Estimates for ideal, clean interfaces

| Crystal | Functional | Remark | W_sep [J/m2] |
|---|---|---|---|
| orthorhombic BiTi8O7(010)/tetragonal Pt2Si(100) | ML-predicted r²SCAN+rVV10 | - | 2.6 |
| Pm-3m TiRe(100) on F-43m SiC(110) | ML-predicted r²SCAN+rVV10 | this method failed a lab check: work of separation | 5.1 |